{"compound": "amorphous B41Al32Ti15Si12 oxynitride with 6% N", "method": "ML-r²SCAN+rVV10", "remark": "a learned potential made the glass", "mean coordination of the cations": 3.9}
{"compound": "amorphous La47Y44Ba9 oxide", "method": "ML-r²SCAN+rVV10", "remark": "a learned potential made the glass", "mean coordination of the cations": 6.1}
{"compound": "amorphous HfAlSiON (18.8 at.% Hf, 11.2 at.% Al, 10 at.% Si, 31.2 at.% O and 28.8 at.% N)", "method": "ML-r²SCAN+rVV10", "remark": "a learned potential made the glass", "mean coordination of the cations": 5.0}
{"compound": "amorphous HfAlSrScON (11.9 at.% Hf, 10.6 at.% Al, 10.2 at.% Sr, 9.8 at.% Sc, 43.1 at.% O and 14.4 at.% N)", "method": "ML-r²SCAN+rVV10", "remark": "a learned potential made the glass", "mean coordination of the cations": 5.4}
{"compound": "amorphous zirconium lanthanum oxide (La/(Zr+La) = 0.25)", "method": "ML-r²SCAN+rVV10", "remark": "a learned potential made the glass", "mean coordination of the cations": 6.6}
{"compound": "amorphous Sr65Sc35 oxide", "method": "ML-r²SCAN+rVV10", "remark": "a learned potential made the glass", "mean coordination of the cations": 5.7}
{"compound": "amorphous SiLaON (38.8 at.% Si, 1.6 at.% La, 18.5 at.% O and 41.1 at.% N)", "method": "ML-r²SCAN+rVV10", "remark": "a learned potential made the glass", "mean coordination of the cations": 4.1}
{"compound": "amorphous Sr68W32 oxynitride with 18% N", "method": "ML-r²SCAN+rVV10", "remark": "a learned potential made the glass", "mean coordination of the cations": 5.8}